Machine-learning estimates, not calculations

We ran estimated hybrid DFT (HSE06) on B on Hf's site next to Fe on Hf's site in monoclinic HfO2 (space group P21/c) (remark: shallow levels aren't counted) and found that its transition level above valence band (+1/0) is 0.77 eV.
We ran estimated DFT (r2SCAN) on Pd migration by the interstitial mechanism in Cu2O (space group Pn-3m) (cuprite, charge +1) and found that its migration barrier is 0.64 eV.
We ran ML-DFT (r2SCAN) on Ag$_\text{i}$ diffusion in corundum Al$_{2}$O$_{3}$ (net charge 0) and found that its migration barrier is 1.26 eV.
We ran ML-estimated hybrid DFT (HSE06) on a potassium-for-molybdenum substitution adjacent to a carbon-for-sulfur substitution in 2H-MoS$_{2}$ (space group P6$_{3}$/mmc) and found that its binding energy (positive if they attract) (C_S(0) + K_Mo(+1) → C_S–K_Mo(+1)) is 1.86 eV.